Machine-learning estimates, not calculations

tetragonal Nb3Si2 (110) covered by tetragonal Ti2N (111) by ML-estimated r2SCAN+rVV10 => work per unit area to separate the interface into two free surfaces 4.05 J m⁻²
cubic Na2Se (111) covered by hexagonal HfB2 (0001) by ML-estimated r2SCAN+rVV10 (remark: this method failed a lab check: work of separation) => work per unit area to separate the interface into two free surfaces 1.12 J m⁻²
tetragonal BaAu2O4 (110) covered by cubic VH2 (111) by ML-estimated r2SCAN+rVV10 (remark: this method failed a lab check: work of separation) => work per unit area to separate the interface into two free surfaces 2.02 J m⁻²
cubic NaCl (100) covered by cubic Ra (100) by ML-estimated r2SCAN+rVV10 (remark: this method failed a lab check: work of separation) => work per unit area to separate the interface into two free surfaces 0.19 J m⁻²
orthorhombic TiSi (210) covered by cubic Pd (100) by ML-estimated r2SCAN+rVV10 => work per unit area to separate the interface into two free surfaces 4.18 J m⁻²
tetragonal RuO2 (100) covered by cubic CoSi (110) by ML-estimated r2SCAN+rVV10 => work per unit area to separate the interface into two free surfaces 3.47 J m⁻²
tetragonal PrOCl (001) covered by orthorhombic Ir3Si4 (100) by ML-estimated r2SCAN+rVV10 (remark: this method failed a lab check: work of separation) => work per unit area to separate the interface into two free surfaces 0.46 J m⁻²
PbF2 (111) (fluorite structure)/AgMg (110) interface by ML-estimated r2SCAN+rVV10 (remark: this method failed a lab check: a work of adhesion's change between two substrates) => reversible work per unit area to separate the interface into two free surfaces 0.98 J m⁻²
LiGaO2 (010) (β-NaFeO2 structure)/Pt (001) interface by ML-estimated r2SCAN+rVV10 (remark: this method failed a lab check: a work of adhesion's change between two substrates) => reversible work per unit area to separate the interface into two free surfaces 1.69 J m⁻²
cubic CoSi (111) covered by cubic TaC (100) by ML-estimated r2SCAN+rVV10 => work per unit area to separate the interface into two free surfaces 3.44 J m⁻²
cubic Li3Sb (110) covered by tetragonal CuGaSe2 (110) by ML-estimated r2SCAN+rVV10 => work per unit area to separate the interface into two free surfaces 0.72 J m⁻²
P-6m2 MoP(10-10) on I4/mcm Zr2Si(101) by ML-estimated r2SCAN+rVV10 => work per unit area to separate the interface into two free surfaces 3.32 J m⁻²
rhombohedral RbLuO2 (10-14) covered by tetragonal Sn (110) by ML-estimated r2SCAN+rVV10 (remark: this method failed a lab check: work of separation) => work per unit area to separate the interface into two free surfaces 0.53 J m⁻²
rhombohedral NdAlO3 (10-11) covered by cubic TbHg (111) by ML-estimated r2SCAN+rVV10 (remark: this method failed a lab check: work of separation) => work per unit area to separate the interface into two free surfaces 1.82 J m⁻²
R-3 ZnSnF6(11-20) on I41/amd LuPO4(110) by ML-estimated r2SCAN+rVV10 => work per unit area to separate the interface into two free surfaces 1.14 J m⁻²
orthorhombic ZnAs (100) covered by hexagonal LaGa2 (0001) by ML-estimated r2SCAN+rVV10 (remark: this method failed a lab check: work of separation) => work per unit area to separate the interface into two free surfaces 2.31 J m⁻²